Machine-learning estimates for possibly hypothetical materials (not simulated directly):

Calculations on a-Si-Al-O-N (cation ratio Si:Al = 97:3, N/(N+O) = 0.38) with ML-r2SCAN (remark: a learned potential made the glass) yield a static dielectric constant of 5.6.
Calculations on amorphous silicon titanium oxide (Ti/(Si+Ti) = 0.13) with ML-r2SCAN (remark: a learned potential made the glass) yield a static dielectric constant of 4.5.